Machine-learning estimates, not calculations

ML-r2SCAN+rVV10 predicts that Cs2HgO2 (110) covered by RuAl (100) (remark: this method failed a lab check: work of separation) has a work of separation of 1.59 J/m^2.

ML-r2SCAN+rVV10 gives Bi (0001)/InTaO4 (010) (remark: this method failed a lab check: a work of adhesion's change between two substrates) a work of separation of 0.49 J/m^2.

ML-r2SCAN+rVV10 predicts that TaP (001) covered by ZrTe (11-20) has a work of separation of 2.97 J/m^2.

ML-r2SCAN+rVV10 predicts that Nb2AlC (10-10) covered by Cu15Si4 (110) has a work of separation of 2.79 J/m^2.

ML-r2SCAN+rVV10 predicts that ThP (100) covered by ZrSi (111) has a work of separation of 1.81 J/m^2.

ML-r2SCAN+rVV10 gives CaSb2O6 (10-11) covered by SrIn2P2 (0001) a work of separation of 1.69 J/m^2.

ML-r2SCAN+rVV10 gives Sc(0001) on SiO2(100) (rutile structure) (remark: this method failed a lab check: a work of adhesion's change between two substrates) a work of separation of 2.06 J/m^2.

ML-r2SCAN+rVV10 predicts that HfMo2 (110) covered by YGe3 (010) has a work of separation of 4.36 J/m^2.

ML-r2SCAN+rVV10 gives P4/mmm MnPt(001) on I-4 Cu2ZnSnS4(100) (remark: this method failed a lab check: work of separation) a work of separation of 2.4 J/m^2.

ML-r2SCAN+rVV10 predicts that YNi2 (110) covered by Sn (110) has a work of separation of 2.85 J/m^2.

ML-r2SCAN+rVV10 gives P4/mbm Ta3B2(100) on Pm-3m HoTl(110) a work of separation of 3.11 J/m^2.

ML-r2SCAN+rVV10 predicts that Pd (111)/ZnTiO3 (10−14) (remark: this method failed a lab check: a work of adhesion's change between two substrates) has a work of separation of 1.22 J/m^2.

ML-r2SCAN+rVV10 gives TaNi3 (001) covered by Ti3AlN (100) a work of separation of 3.99 J/m^2.

ML-r2SCAN+rVV10 predicts that HgCdTe2 (112) [zincblende (110)] covered by YNiBi (110) has a work of separation of 1.53 J/m^2.

ML-r2SCAN+rVV10 gives MoB2 (10-14) covered by MgPd (110) a work of separation of 2.61 J/m^2.

ML-r2SCAN+rVV10 predicts that W (110)/HfN (001) (remark: this method has passed no lab check, and failed one on pairs that react) has a work of separation of 3.83 J/m^2.

ML-r2SCAN+rVV10 gives Pd (001)/LiGaO2 (100) (remark: this method failed a lab check: a work of adhesion's change between two substrates) a work of separation of 1.81 J/m^2.

ML-r2SCAN+rVV10 predicts that P63/mmc AuSn(10-10) on P42/n Zr3Si(100) has a work of separation of 2.87 J/m^2.

ML-r2SCAN+rVV10 predicts that YCo5 (11-21) covered by ThNi2 (10-10) has a work of separation of 3.92 J/m^2.

ML-r2SCAN+rVV10 predicts that BeF2 (10-10) covered by SrCN2 (11-20) has a work of separation of 0.91 J/m^2.

ML-r2SCAN+rVV10 predicts that NbGa3 (101) covered by Mo3Ge (100) has a work of separation of 3.64 J/m^2.

ML-r2SCAN+rVV10 predicts that Mo(110) on Zr-ended SrZrO3(101) (orthorhombic perovskite structure) (remark: this method failed a lab check: a work of adhesion's change between two substrates) has a work of separation of 1.73 J/m^2.

ML-r2SCAN+rVV10 gives TiAl (101)/B-terminated HfB2 (0001) (remark: this method has passed no lab check, and failed one on pairs that react) a work of separation of 5.35 J/m^2.

ML-r2SCAN+rVV10 gives Mg2Sn (110) covered by Ni3P (101) (remark: this method failed a lab check: work of separation) a work of separation of 2.15 J/m^2.

ML-r2SCAN+rVV10 predicts that Pt3Sn (111)/Nb2O5 (110) (remark: this method failed a lab check: a work of adhesion's change between two substrates) has a work of separation of 0.95 J/m^2.

ML-r2SCAN+rVV10 predicts that Pmmn CuTe(001) on P21/m PbTi3O7(100) (remark: this method failed a lab check: work of separation) has a work of separation of 0.26 J/m^2.

ML-r2SCAN+rVV10 gives ε-GaSe (0001) covered by ZrRu (100) (remark: this method failed a lab check: work of separation) a work of separation of 2.12 J/m^2.

ML-r2SCAN+rVV10 gives XeF2 (101) covered by Ta5B6 (010) (remark: this method failed a lab check: work of separation) a work of separation of 2.78 J/m^2.

ML-r2SCAN+rVV10 predicts that Fm-3m Ca(100) on P63/mmc Ru(10-11) has a work of separation of 2.57 J/m^2.

ML-r2SCAN+rVV10 gives Im-3m Nb(110) on Pm-3m NiAl(110) a work of separation of 3.93 J/m^2.

ML-r2SCAN+rVV10 gives Y2Ti2O7 (100) covered by Ra (100) (remark: this method failed a lab check: work of separation) a work of separation of 1.12 J/m^2.

ML-r2SCAN+rVV10 gives DyNiSb (110) covered by Hf5Te4 (110) (remark: this method failed a lab check: work of separation) a work of separation of 1.4 J/m^2.